GaAs/GaAs0.3125Sb0.6875 on InP(001)
functional: ML-HSE06+SOC
remark: this method failed a lab check
valence band discontinuity ΔEv (positive if higher in GaAs): -0.40 eV

BaSnB2Se6 (P1)
functional: ML-r2SCAN
ε_inf: 6.94

W3Au on an a-Al2O3 substrate
functional: ML-r2SCAN
remark: a learned potential made the glass; this method failed a lab check
effective work function (EWF): 4.42 eV

Cs5Na4Bi (P4/m)
functional: ML-r2SCAN
electrical resistivity at 300 K: 40.1 μΩ·cm

AlGaN2(10-10) with a FePt overlayer
functional: ML-r2SCAN
interface energy per unit area: 2.51 J m-2

CuScSe2 (C2/m), (100) surface
functional: ML-r2SCAN
E_ads(O) from r2SCAN: 1.18 eV

C2 F2 Mg2 O6 Sr1 (Cmcm), antisite O on the F sublattice (O_F)
functional: ML-HSE06
remark: further charges may be stable
(0/1−) acceptor level above the valence band: 2.69 eV

Er1 Li1 O2 (Fd-3m)
functional: ML-r2SCAN
remark: without LO-TO splitting
top zone-centre optical mode: 556 cm⁻¹

B6 Ni1 O12 Zr1 (R3c)
functional: ML-r2SCAN
modulus of rigidity: 100 GPa

Cu1 Nd1 O3 (Pnma), (210) surface plane, from the bulk band edges
functional: ML-r2SCAN+U
remark: 4f levels left out
E_vac − E_VBM: 6.20 eV

N4 O1 Ta2 Ti1 (Pmma), T = 300 K
functional: ML-r2SCAN
kL (no isotope scattering): 11.9 W/(m·K)

Cu2CdSnSeS3 (Cm), temperature: 300
functional: ML-r2SCAN
directionally averaged lattice thermal conductivity κl at 300 K for a monoisotopic composition (Peierls–Boltzmann equation, r2SCAN): 5.3 W/(m·K)

As1 Se3 Sn4 (I4/mmm)
functional: ML-r2SCAN+rVV10
formation energy per atom: -0.32 eV/atom

La2 O3 Se3 W1 (P3)
functional: ML-r2SCAN
average linear thermal expansivity at T = 300 K: 11.5 ×10⁻⁶ K⁻¹

ML WSi2N4 supported on Td-MoTe2
functional: ML-r2SCAN+rVV10
unrelaxed W_sep: 0.27 J m-2

B1 H2 P1 (P3m1)
functional: ML-HSE06
estimated band gap: 3.70 eV

P in Ni at 700 K
functional: ML-r2SCAN
grain boundary segregation free energy: -1.02 eV

Rh1 Sc6 Zn3 (P21/m)
functional: ML-r2SCAN
estimated band gap: 0.00 eV

C4H14ClErO9 (C2/c), (110) surface plane, from the bulk band edges
functional: ML-HSE06
remark: 4f levels left out
E_vac − E_VBM: 7.92 eV

Co2 La5 Mg1 (Immm)
functional: ML-r2SCAN
formation energy per atom: 0.03 eV/atom

amorphous As27Ag30Se43
functional: ML-r2SCAN+rVV10
remark: a learned potential made the glass
density ρ: 6.09 g/cc

glassy Al–Ir (72 at.% Al and 28 at.% Ir)
functional: ML-r2SCAN
remark: a learned potential made the glass; the modulus is about 15% above a fully relaxed glass's
elastic modulus: 140 GPa

zinc(II) selenide (R3m), substitutional Ni on the Zn site (Ni_Zn)
functional: ML-r2SCAN with HSE06 band edges
remark: further charges may be stable
(0/1−) acceptor level above the valence band: 1.87 eV

La2Y3Co2 (C2/m)
functional: ML-r2SCAN
estimated band gap: 0.00 eV

La2 Ni1 O6 Tl1 (P21/c)
functional: ML-r2SCAN+U
bulk modulus B0: 144 GPa

Ca3La2Se6 (R-3m), (0001) surface
functional: ML-r2SCAN+rVV10
E_vac − E_VBM: 6.77 eV

largely disordered MnTc on an a-HfO2 substrate, interfacial oxygen 2 nm⁻²
functional: ML-r2SCAN
remark: a learned potential made the glass; this method failed a lab check
effective work function (EWF): 4.33 eV

Au2 In1 Sc2 (P4/mbm)
functional: ML-r2SCAN
modulus of rigidity: 43.0 GPa

KNpVO6 (C2)
functional: ML-r2SCAN+U
formation energy per atom: -2.65 eV/atom

Ag1 Au1 Bi2 Sr2 (P-6m2)
functional: ML-r2SCAN+rVV10
Drude plasma energy ħΩ_p: 0.89 eV

Au8 Y1 Zn2 (C2/m)
functional: ML-r2SCAN
estimated band gap: 0.00 eV

Be1 Cs2 S4 Ti1 (Fddd)
functional: ML-r2SCANh
remark: without LO-TO splitting
top zone-centre optical mode: 569 cm⁻¹